Surrogate-model predictions

zinc-blende GaAs, interstitial Cu next to a K interstitial by surrogate HSE06 (remark: shallow levels aren't counted) -> ε(+2/0) referenced to the valence band edge 0.99 eV